Crystal; Symmetry; Case; Method; Remark; Result
1L PbI₂ supported on TaC(100); -; -; ML-r2SCAN+rVV10; -; ideal work of separation (unrelaxed) 0.4 J m⁻²
amorphous Sc0.8Ca0.2O1.4 on 4H-SiC; -; -; ML-r2SCAN with hybrid band edges; "a learned potential made the glass; this method failed a lab check"; electron injection barrier 0.4 eV
Cs₃C₁₄ (010) surface; P1̄; -; ML-PBEsol; -; specific surface energy 0.1 J m⁻²
Sc₆Pt₂S; P2₁/c; -; ML-r²SCAN; -; bulk modulus B0 87 GPa
Ge₁₂H₁₀Eu₂O₁₆; P1̄; -; ML-r2SCAN+rVV10; -; shear modulus 16 GPa
Ge₀.₇₄B₀.₁₇Si₀.₀₉OxNy glass (N/(N+O) = 0.5); -; -; ML-r2SCAN with HSE06's shift; "a learned potential made the glass; this method failed a lab check"; estimated optical band gap Eg from the Tauc plot 3.5 eV
Cu₂Pd; P3̄m1; -; ML-r²SCAN; -; ΔHf -0.1 eV atom⁻¹
KNbN2; Pbca; -; ML-r²SCAN; -; bulk modulus B0 53 GPa
GeOxNy glass (N/(N+O) = 0.32); -; -; ML-r²SCAN; a learned potential made the glass; estimated bandgap energy with band tails included 2.5 eV
ScAsO₃ (010) surface; Pmmn; from the bulk band edges; ML-HSE06; -; ionization potential (IP) 6.5 eV
antifluorite Mg₂Si (111) surface; -; -; an ML model of the study of adsorption in HSE06+D4 (starting from r2SCAN's structures); -; sulfur adsorption energy E_ads at the HSE06-D4 level -0.9 eV
Ca₄AlCu₁₉Pd₂; Cmmm; -; ML-r²SCAN; -; bulk resistivity at room temperature 9 μΩ·cm